Within ML-r2SCAN meta-GGA, Ti3Y3Ge4 (Amm2) is found to have a volume-normalised absorption cross-section of a small spherical particle in water over 400–700 nm of 14.1 μm²/μm³.
Y7ZrV42Co5Mo7 (R-3m) was studied in ML-r2SCAN meta-GGA, where its elastic constant C12 equals 117 GPa.